Surrogate-model predictions for known or invented materials.

ML-r²SCAN run on Te3PdRh2Se [C2/m, monoclinic] finished: bulk modulus of elasticity = 83 GPa
ML-r²SCAN run on VPt6Zn [Pm-3n, cubic] finished: bulk modulus of elasticity = 247 GPa
ML-r²SCAN run on Ca2LuInSe4 [Cmmm] finished: bulk modulus of elasticity = 50 GPa
ML-r2SCAN+rVV10 run on thallium(III) sulfide [C2/c, monoclinic] finished: bulk modulus of elasticity = 27 GPa